Estimates from a network trained on simulations for materials that may not exist (not calculations).

When Sn on In's site in CuInSe2 [I-42d] is calculated with ML-hybrid DFT (HSE06) (remark: further charges may be stable), the transition level above valence band (+1/0) is 0.8 eV.
We ran ML-DD-RSH-CAM on O on Cs's site in CsPdH [Cmcm] (remark: further charges may be stable) and found that its transition level above valence band (+1/0) is 1.0 eV.
We ran ML-r²SCAN+rVV10 with HSE06 band edges on the Se self-interstitial in Ca2SnSe4 [No. 62] (remark: further charges may be stable) and found that its transition level above valence band (+1/0) is 0.6 eV.
We ran ML-r²SCAN with HSE06 band edges on a N-on-Al antisite in InAl7N8 [No. 8] (remark: further charges may be stable) and found that its transition level above valence band (+1/0) is 2.0 eV.
We ran ML-hybrid DFT (HSE06) on F incorporated on the O sublattice in CsSm(CO3)2 [No. 15] (remark: further charges may be stable; 4f levels left out) and found that its transition level above valence band (+1/0) is 3.7 eV.
When Cr on Sn's site in Mg2Sn2As3P [C2] is calculated with ML-r²SCAN+rVV10 with HSE06 band edges (remark: further charges may be stable), the transition level above valence band (+1/0) is 0.1 eV.
We ran ML-r²SCAN with HSE06 band edges on Mg on Ga's site in GaAlO3 [Pna21] (remark: further charges may be stable) and found that its transition level above valence band (+1/0) is 0.6 eV.
We ran ML-hybrid DFT (HSE06) on a N monovacancy in Ca6Ta2VHg2N11 [No. 9] (remark: further charges may be stable) and found that its transition level above valence band (+1/0) is 1.6 eV.
When Sr incorporated on the Ag sublattice in AgInSSe [No. 9] is calculated with ML-hybrid DFT (HSE06) (remark: further charges may be stable), the transition level above valence band (+1/0) is 1.2 eV.
We ran ML-r²SCAN with HSE06 band edges on vanadium incorporated on the Hf sublattice in HfO2 [No. 62] (remark: further charges may be stable) and found that its transition level above valence band (+1/0) is 1.5 eV.
When Li incorporated on the Sr sublattice in Sr2ZnO3 [No. 62] is calculated with ML-DD-RSH-CAM (remark: further charges may be stable), the transition level above valence band (+1/0) is 1.2 eV.
We ran ML-hybrid DFT (HSE06) on Sb incorporated on the Ge sublattice in GeSiS4 [No. 82] (remark: further charges may be stable) and found that its transition level above valence band (+1/0) is 1.9 eV.
We ran ML-DD-RSH-CAM on the O self-interstitial in Mg(TaO3)2 [No. 205] (remark: further charges may be stable) and found that its transition level above valence band (+1/0) is 2.3 eV.
When a S-on-Sr antisite in SrGa2S4 [No. 194] is calculated with ML-DD-RSH-CAM (remark: further charges may be stable), the transition level above valence band (+1/0) is 0.9 eV.
We ran ML-r²SCAN with HSE06 band edges on Nd incorporated on the Zn sublattice in Zn4P6N12S [No. 217] (remark: further charges may be stable; 4f levels left out) and found that its transition level above valence band (+1/0) is 4.8 eV.
When a Se-on-Be antisite in CdBeSe2 [No. 33] is calculated with ML-hybrid DFT (HSE06) (remark: further charges may be stable), the transition level above valence band (+1/0) is 0.7 eV.
When Co incorporated on the Zr sublattice in CZrN2 [No. 156] is calculated with ML-r²SCAN with HSE06 band edges (remark: further charges may be stable), the transition level above valence band (+1/0) is 0.5 eV.
When the S self-interstitial in CdIn2S4 [No. 227] is calculated with ML-r²SCAN with HSE06 band edges (remark: further charges may be stable), the transition level above valence band (+1/0) is 0.8 eV.
When N vacancy in Si16BC14N [P1] is calculated with ML-DD-RSH-CAM (remark: further charges may be stable), the transition level above valence band (+1/0) is 1.8 eV.
When H in an interstitial position in MgHfN2 [No. 141] is calculated with ML-hybrid DFT (HSE06) (remark: further charges may be stable), the transition level above valence band (+1/0) is 1.8 eV.
When a Sr-on-N antisite in SrYON [No. 57] is calculated with ML-DD-RSH-CAM (remark: further charges may be stable), the transition level above valence band (+1/0) is 2.5 eV.
We ran ML-hybrid DFT (HSE06) on Sm on Cd's site in CdSiAsP [Cc] (remark: further charges may be stable; 4f levels left out) and found that its transition level above valence band (+1/0) is 1.7 eV.
We ran ML-hybrid DFT (HSE06) on Tm incorporated on the K sublattice in antiperovskite K3OI (remark: further charges may be stable; 4f levels left out) and found that its transition level above valence band (+1/0) is 2.0 eV.
When Cl incorporated on the O sublattice in LaBi3O6 [No. 206] is calculated with ML-hybrid DFT (HSE06) (remark: further charges may be stable), the transition level above valence band (+1/0) is 2.8 eV.